Estimates, from a fitted model

# ML-estimated formation enthalpy [eV atom⁻¹]; ML-estimated thermal conductivity [W/(m K)]; ML-estimated shear modulus [gigapascals]
RuIn | -0.06, 45.7, 73
Ag6Sn2Se7 | -0.27, 0.340, 11.5
MnCo2 | -0.12, 56, 71
Sr3Pr3CrN6 | -1.26, 1.88, 47.9
Cu8GeTe6 | -0.14, 1.12, 22.2
NdAgF4 | -3.25, 1.32, 27.1
RbErBH3O4 | -2.16, 1.42, 24.0
Sr5Li3GeN5 | -0.70, 2.42, 34.8
KNdGeO4 | -2.77, 2.35, 38.4
Sr3H4Se3O14 | -1.72, 1.39, 23.3
CrTe0.194N0.776 | -0.55, 7.3, 105
P63cm LuFe0.77Mn0.23O3 | -2.88, 4.73, 70
Cu7Se4 (No. 62) | -0.19, 2.36, 19.3
IrPd2 | 0.08, 89, 94
Gd4Sr2K3AlF22 | -4.06, 1.75, 27.6
RhOF | -1.30, 11.1, 58